formula & symmetry & functional & plasma energy [eV] \\
\hline
CrMg₂NSc₆ & Fm3̄m, No. 225 & ML-r2SCAN & 1.86 \\
Be3Pt3Al & Cmmm & ML-r2SCAN & 6.08 \\
PtZr₂ & I4/mcm, No. 140 & ML-r2SCAN & 2.94 \\
Pd3Au2Sb & Cmmm & ML-r2SCAN & 5.07 \\
Ge₁₀In₄Mo₃Pd₁₅ & P4mm, No. 99 & ML-r2SCAN & 3.11 \\
AlGe₃Hf₂ & Amm2, No. 38 & ML-r2SCAN & 3.87 \\
PdS₁₀Ta₃V₃ & C2, No. 5 & ML-r2SCAN+rVV10 & 0.65 \\
Nb6TiSb & Pm-3 & ML-r2SCAN & 2.83 \\
CoP₂Sc₃ & Pnma, No. 62 & ML-r2SCAN+rVV10 & 1.41 \\
C₇Ti₅W₂ & P1̄, No. 2 & ML-r2SCAN & 3.82 \\
Ca3YIn4 & P4/mmm & ML-r2SCAN & 4.84 \\
C₁₂Hf₁₉Te₅ & P2/m, No. 10 & ML-r2SCAN & 2.55 \\
Ba₂Ga₅Pt₅ & Pmmm, No. 47 & ML-r2SCAN & 4.62 \\
Hf₂MnPd₉ & P4/mmm, No. 123 & ML-r2SCAN & 3.68 \\
Cu₂GaY₂ & Cmmm, No. 65 & ML-r2SCAN & 4.41 \\
Al₃CuHf₂Ir₂Tb & Amm2, No. 38 & ML-r2SCAN & 3.54 \\
CaNi4Si6 & I-42m & ML-r2SCAN & 3.95 \\
Y6C2PSe3 & C2/m & ML-r2SCAN & 3.06 \\
Au₂CuZr & P2₁/m, No. 11 & ML-r2SCAN & 4.04 \\
AuCuHf₅ & C2/c, No. 15 & ML-r2SCAN & 2.44 \\
LaNi₆Y₅ & Cmmm, No. 65 & ML-r2SCAN & 4.88 \\
BaSrCa2Au & P4/mmm & ML-r2SCAN & 2.68 \\
Al2ZnIn & Fm-3m & ML-r2SCAN & 9.85 \\
Fe₁₈Hf₂Rh₃Sc₂W₃ & Amm2, No. 38 & ML-r2SCAN & 2.26 \\